- Pd(111) on baddeleyite-structured HfO<sub>2</sub>(111): ML-r2SCAN+rVV10 with HSE06 band edges electron barrier 2.46 eV